Estimated by a model fitted to DFT

Task: estimate the estimated hybrid DFT (HSE06) result for Re on Ga's site next to interstitial Li in β-Ga2O3 (space group C2/m) (remark: shallow levels aren't counted).
Answer: transition level above valence band (+3/+2) 2.13 eV

Task: estimate the ML-predicted DFT (r2SCAN) result for copper hopping between interstitial positions in Si2N2O (space group Cmc2_1) (orthorhombic, singly negative).
Answer: migration barrier 0.4 eV

Task: estimate the ML-predicted DFT (r2SCAN) result for palladium hopping between interstitial positions in ZrO2 (space group P4_2/nmc) (tetragonal, net charge +4).
Answer: migration barrier 2.6 eV

Q: What does surrogate DFT (r2SCAN) give for diffusion of carbon-site manganese via carbon vacancies in SiC (space group P6_3mc) (4H, triply positive)?
A: The migration barrier is 5.41 eV.

Q: What does ML-estimated DFT (r2SCAN) give for As migration by the interstitial mechanism in MgO (space group Fm-3m) (rock-salt, charge +1)?
A: The migration barrier is 0.88 eV.

Q: What does estimated hybrid DFT (HSE06) give for the Hf_Ga-Te_N associate in wurtzite GaN (space group P6_3mc)?
A: The binding energy (positive if they attract) (between neutral defects) is -0.57 eV.

Q: What does ML-predicted hybrid DFT (HSE06) give for substitutional chromium next to vanadium at an interstitial site in diamond cubic Si (space group Fd-3m) (remark: shallow levels aren't counted)?
A: The transition level above valence band (+2/+1) is 0.23 eV.

Task: estimate the ML-hybrid DFT (HSE06) result for the Mg_La-Zr_Al associate in rhombohedral LaAlO3 (space group R-3c).
Answer: binding energy (positive if they attract) (between neutral defects) 5.33 eV

Q: What does ML-estimated hybrid DFT (HSE06) give for the Ge_W-Mo_W associate in 2H-WSe2 (space group P6_3/mmc)?
A: The binding energy (positive if they attract) (Ge_W(-2) + Mo_W(0) → Ge_W–Mo_W(-2)) is -0.21 eV.

Task: estimate the ML-hybrid DFT (HSE06) result for the Ga_Hf-Li_Hf associate in HfZrO4 (space group Pc) (an ordered alloy).
Answer: binding energy (positive if they attract) (Ga_Hf(0) + Li_Hf(0) → Ga_Hf–Li_Hf(0)) 1.18 eV

Q: What does ML-estimated hybrid DFT (HSE06) give for zirconium hopping between interstitial positions in GaP (space group F-43m) (zinc-blende, singly positive)?
A: The migration barrier is 2.08 eV.

Q: What does ML-DFT (r2SCAN) give for aluminum hopping between interstitial positions in HfO2 (space group P2_1/c) (monoclinic, singly positive)?
A: The migration barrier is 2.54 eV.